Learned estimates of DFT results for known or invented materials (not simulated directly).

Crystal, Theory, Electron barrier [eV]
Pt₃Sn(111) deposited on LiF(001), ML-r²SCAN+rVV10 with HSE06 band edges, 6.44